Machine-learning estimates, not calculations

Formula; Symmetry; System; Method; Remark; Result
MgO; Fm-3m; Al on Mg's site next to P on Mg's site; surrogate HSE; -; association energy (Al_Mg^1+ + P_Mg^1+ → (Al_Mg-P_Mg)^2+, > 0 is attractive) -0.08 eV
diamond (carbon); -; lithium in an interstitial position paired with a carbon interstitial; ML-predicted HSE; shallow levels aren't counted; (0/1-) acceptor level above the valence band 3.43 eV
monoclinic zirconia; -; substitutional sulfur on the oxygen site paired with substitutional germanium on the zirconium site; estimated HSE; shallow levels aren't counted; (0/2-) transition level above the valence band 4.09 eV
monoclinic hafnium oxide; P21/c; manganese in an interstitial position paired with substitutional strontium on the hafnium site; estimated HSE; shallow levels aren't counted; (3+/2+) triple donor level above the valence band 0.97 eV
sinoite (disilicon dinitride oxide); -; chlorine in an interstitial position paired with substitutional beryllium on the silicon site; ML-estimated HSE; shallow levels aren't counted; (0/1-) acceptor level above the valence band 1.07 eV
zinc oxide (ZnO); -; carbon in an interstitial position paired with substitutional indium on the zinc site; ML-HSE; -; association energy (neutral defects, > 0 is attractive) 0.1 eV
tin monoxide (SnO); P4/nmm; nitrogen hopping between interstitial positions, tetragonal, neutral charge state; ML-estimated r²SCAN; -; migration barrier 1.21 eV
gallium arsenide (GaAs); -; tungsten hopping between interstitial positions, 2+ charge state; surrogate r²SCAN; -; migration barrier 1.17 eV